* NdAuFe (space group No. 62), Fe_Au–Au_Fe double antisite, charge: 0: ML-DFT-r2SCAN formation energy of a close antisite pair 0.58 eV